Estimated by a model fitted to DFT

With surrogate r2SCAN, we obtain for Ca_Ga–V_Ga pair [-4] in GaP in F-43m (zinc-blende) a migration barrier of 2.21 eV. Calculations on a complex of I at a site normally held by P and S substituting for P at nearest-neighbour separation in zinc-blende InP with surrogate HSE06 yield a binding energy (positive if they attract) (I_P(0) + S_P(+1) → I_P–S_P(+1)) of 0.03 eV. Calculations on C on N's site next to Zr on B's site in BN in F-43m with ML-predicted HSE06 yield a binding energy (positive if they attract) (C_N(-1) + Zr_B(0) → C_N–Zr_B(-1)) of -0.05 eV. Calculations on substitutional Re on the Ga site paired with substitutional Ga on the As site at nearest-neighbour distance in zinc-blende GaAs with ML-predicted HSE06 yield a reaction energy gain for Ga_As(0) + Re_Ga(+1) → Ga_As–Re_Ga(+1) of 1.32 eV.